Task: estimate the ML-r2SCAN+rVV10 with HSE06 band edges result for orthorhombic LiC(112) covered by cubic Mg<sub>2</sub>Si(111).
Answer: VBO (Mg<sub>2</sub>Si − LiC) 3.75 eV

Q: What does ML-r2SCAN+rVV10 with HSE06 band edges give for cubic GaAs(111)B covered by tetragonal BaSe<sub>3</sub>(101), fit 3?
A: The VBO (BaSe<sub>3</sub> − GaAs) is -0.96 eV.

Q: What does ML-r2SCAN+rVV10 with HSE06 band edges give for cubic Bi<sub>2</sub>Sn<sub>2</sub>O<sub>7</sub>(110) covered by trigonal BeF<sub>2</sub>(10-11)?
A: The VBO (BeF<sub>2</sub> − Bi<sub>2</sub>Sn<sub>2</sub>O<sub>7</sub>) is -4.12 eV.

Task: estimate the ML-r2SCAN+rVV10 with HSE06 band edges result for tetragonal Ga<sub>2</sub>AsP(100) [zincblende (110)] covered by cubic CdSe(110).
Answer: VBO (CdSe − Ga<sub>2</sub>AsP) -0.78 eV

Task: estimate the ML-r2SCAN+rVV10 with HSE06 band edges result for Pa-3 RuTe2(110) on F-43m InSb(110).
Answer: VBO (RuTe<sub>2</sub> − InSb) -0.71 eV

Task: estimate the ML-r2SCAN+rVV10 with HSE06 band edges result for hexagonal Na<sub>3</sub>P(0001) covered by tetragonal ZnF<sub>2</sub>(110).
Answer: VBO (ZnF<sub>2</sub> − Na<sub>3</sub>P) -5.24 eV

Q: What does ML-r2SCAN+rVV10 with HSE06 band edges give for tetragonal MoO<sub>3</sub>(001) covered by rhombohedral KHoS<sub>2</sub>(0001) (remark: 4f levels left out)?
A: The VBO (KHoS<sub>2</sub> − MoO<sub>3</sub>) is 1.75 eV.

Task: estimate the ML-r2SCAN+rVV10 with HSE06 band edges result for rhombohedral BiFeO<sub>3</sub>(11-20) covered by PbFCl-type LaSF(001).
Answer: VBO (LaSF − BiFeO<sub>3</sub>) 0.35 eV

Task: estimate the ML-r2SCAN+rVV10 with HSE06 band edges result for tetragonal Sr<sub>4</sub>P<sub>2</sub>O(001) covered by orthorhombic YF<sub>3</sub>(101), fit 2.
Answer: VBO (YF<sub>3</sub> − Sr<sub>4</sub>P<sub>2</sub>O) -6.70 eV

Task: estimate the ML-r2SCAN+rVV10 with HSE06 band edges result for trigonal MgAl<sub>2</sub>C<sub>2</sub>(0001) covered by tetragonal SrO<sub>2</sub>(001).
Answer: VBO (SrO<sub>2</sub> − MgAl<sub>2</sub>C<sub>2</sub>) -2.37 eV

Task: estimate the ML-r2SCAN+rVV10 with HSE06 band edges result for cubic Mg<sub>2</sub>Si(110) covered by orthorhombic ZnSiN<sub>2</sub>(010).
Answer: VBO (ZnSiN<sub>2</sub> − Mg<sub>2</sub>Si) -2.44 eV

Q: What does ML-r2SCAN+rVV10 with HSE06 band edges give for rhombohedral B<sub>6</sub>As(10-11) covered by trigonal La<sub>2</sub>O<sub>3</sub>(0001), fit 3?
A: The VBO (La<sub>2</sub>O<sub>3</sub> − B<sub>6</sub>As) is -1.31 eV.

Q: What does ML-r2SCAN+rVV10 with HSE06 band edges give for P21/m HfSe3(001) on F-43m DyNiSb(110) (remark: 4f levels left out)?
A: The VBO (HfSe<sub>3</sub> − DyNiSb) is -0.51 eV.

Q: What does ML-r2SCAN+rVV10 with HSE06 band edges give for P-421m BaS3(100) on P213 RuSi(100)?
A: The VBO (BaS<sub>3</sub> − RuSi) is -0.84 eV.

Q: What does ML-r2SCAN+rVV10 with HSE06 band edges give for monoclinic InGa<sub>3</sub>N<sub>4</sub>(010) [wurtzite (11-20)] covered by cubic BaSnO<sub>3</sub>(110)?
A: The VBO (BaSnO<sub>3</sub> − InGa<sub>3</sub>N<sub>4</sub>) is -1.91 eV.

Task: estimate the ML-r2SCAN+rVV10 with HSE06 band edges result for orthorhombic GeSe(100) covered by orthorhombic MoO<sub>3</sub>(100).
Answer: VBO (MoO<sub>3</sub> − GeSe) -2.74 eV